A fitted model's guesses for possibly hypothetical materials (not calculations):

With ML-r²SCAN+rVV10, we obtain for Ni (001) on top of V-terminated VB₂ (0001) (remark: this method failed a lab check) a work of separation of 5.66 J m-2.
Calculations on Au(001) on LaInO3(001) (orthorhombic perovskite structure) with ML-r²SCAN+rVV10 (remark: this method failed a lab check) yield a work of separation of 1.08 J m-2.
With ML-r²SCAN+rVV10, we obtain for Rh(001) on LiYF4(112) (scheelite structure) (remark: this method failed a lab check) a work of separation of 0.63 J m-2.
With ML-r²SCAN+rVV10, we obtain for Li (110) on top of BeO (11−20) (remark: this method failed a lab check) a work of separation of 0.63 J m-2.